Machine-learning estimates, not calculations

formula	symmetry	system	functional	remark	result
sapphire (aluminium oxide)	-	Al-site Lu neighboring O-site C	ML-predicted HSE06	shallow levels aren't counted	double acceptor level (−1/−2) above Ev 5.05 eV
zinc-blende Si0.5Ge0.5	-	Ge-site Ba neighboring Ge-site B, long-range-ordered alloy	estimated HSE06	shallow levels aren't counted	double acceptor level (−1/−2) above Ev 1.03 eV
alpha-quartz silicon dioxide	P3_221	interstitial Be neighboring Si-site Be	ML-predicted HSE06	shallow levels aren't counted	donor level (+1/0) above Ev 2.42 eV
wurtzite GaN	P63mc	Sc on Ga's site next to interstitial Cr	ML-estimated HSE06	shallow levels aren't counted	donor level (+1/0) above Ev 2.76 eV
ordered Hf0.5Zr0.5O2	Pc	Zr-site Si neighboring O-site C, long-range-ordered alloy	surrogate HSE06	shallow levels aren't counted	transition level (+4/+2) above Ev 3.02 eV
zinc-blende InP	F-43m	C on In's site next to F on P's site	surrogate HSE06	shallow levels aren't counted	donor level (+1/0) above Ev 1.17 eV
zinc-blende GaAs	F-43m	S on As's site next to interstitial Cr	surrogate HSE06	shallow levels aren't counted	donor level (+1/0) above Ev 1.24 eV
HfSiO4	I41/amd	Mn on Si's site next to a vacancy of Hf	estimated HSE06	shallow levels aren't counted	double donor level (+2/+1) above Ev 0.52 eV
elemental silicon	-	substitutional P neighboring substitutional C	ML-estimated HSE06	shallow levels aren't counted	donor level (+1/0) above Ev 0.66 eV
β-trisilicon tetranitride	-	interstitial O neighboring Si-site Ag	estimated HSE06	shallow levels aren't counted	acceptor level (0/−1) above Ev 1.06 eV
zircon (ZrSiO4)	-	Zr monovacancy neighboring Si-site Hf	estimated HSE06	shallow levels aren't counted	double donor level (+2/+1) above Ev 0.36 eV
hexagonal lanthanum(III) oxide	P-3m1	interstitial Cu neighboring La-site W	ML-estimated HSE06	shallow levels aren't counted	transition level (−3/−4) above Ev 5.06 eV
hafnium dioxide	Pca2_1	Hf-site Y neighboring Hf-site Nb	estimated HSE06	shallow levels aren't counted	donor level (+1/0) above Ev 0.45 eV
C	Fd-3m	La on C's site next to interstitial Fe	ML-HSE06	shallow levels aren't counted	triple donor level (+3/+2) above Ev 0.08 eV
germanium	-	substitutional Li neighboring substitutional Be	ML-estimated HSE06	shallow levels aren't counted	double acceptor level (−1/−2) above Ev 0.2 eV
aluminium nitride	-	Al-site Ga neighboring N-site As	ML-predicted HSE06	shallow levels aren't counted	donor level (+1/0) above Ev 1.3 eV
monoclinic ZrO2	P21/c	Ca on Zr's site next to interstitial N	surrogate HSE06	shallow levels aren't counted	transition level (−3/−4) above Ev 4.06 eV
zinc-blende ZnS	F-43m	interstitial Ni neighboring Zn-site Mn	ML-HSE06	shallow levels aren't counted	donor level (+1/0) above Ev 1.54 eV
rutile germanium oxide	-	Ge-site Si neighboring Ge-site B	ML-estimated HSE06	shallow levels aren't counted	donor level (+1/0) above Ev 0.19 eV
monoclinic gallia	-	interstitial C neighboring Ga-site Fe	estimated HSE06	shallow levels aren't counted	triple donor level (+3/+2) above Ev 0.27 eV
magnesia	-	Mg-site Sb neighboring Mg-site Ga	surrogate HSE06	shallow levels aren't counted	transition level (0/−2) above Ev 5.9 eV
zinc-blende ZnSe	F-43m	Ti on Zn's site next to Zr on Zn's site	ML-HSE06	shallow levels aren't counted	triple donor level (+3/+2) above Ev 0.81 eV
C-type scandium(III) oxide	-	Sc-site Y neighboring Sc-site Al	ML-HSE06	shallow levels aren't counted	donor level (+1/0) above Ev 0.56 eV
BN	F-43m	Be on B's site next to interstitial Ni	ML-HSE06	shallow levels aren't counted	acceptor level (0/−1) above Ev 4.06 eV